Cu2MgSiSe3S [Cm, no. 8], interstitial hydrogen (H_i), in the growth that favours it most / ML-r2SCAN with HSE06 band edges (remark: further charges may be stable) / formation energy with the Fermi level at midgap: 1.80 eV
R-3m Bi2Se3(0001) on Fm-3m Ar(110) / ML-r2SCAN+rVV10 with HSE06 band edges / ΔEv (film relative to the substrate): 5.19 eV
amorphous Ta20.5Al8.7Y5.6O50.2N15 / ML-r2SCAN (remark: a learned potential made the glass) / predicted Eg including tail states: 2.89 eV
Rb2CeTlI6 [P2_1/c, no. 14] / ML-r2SCAN+U+rVV10 / effective hole mass: 14.4 mₑ
monolayer MoSSe (S side down) on TiS2 / ML-r2SCAN+rVV10 with HSE06 band edges (remark: this method failed a lab check) / Schottky barrier to the conduction band: 1.40 eV
Ca2Ni3PdSb4 [P-4m2, no. 115] / ML-r2SCAN / bare plasma frequency ωpl: 4.07 eV
amorphous As68Ta28Ti4 oxide / ML-r2SCAN (remark: a learned potential made the glass) / formation energy: -2.21 eV/atom
Ba2CdWO6 [P21/c] / ML-r2SCAN (remark: without LO-TO splitting) / ω_max(Γ): 822 1/cm